Surrogate-model predictions

cubic RbI(110)/orthorhombic YAlO$_{3}$(100) stack
functional: ML-r2SCAN+rVV10
work of separation: 0.8 J/m²

tetragonal CuAu(101)/tetragonal Si$_{3}$Ge(210) [diamond structure (310)] stack
functional: ML-r2SCAN+rVV10
remark: this method failed a lab check: work of separation
work of separation: 2.3 J/m²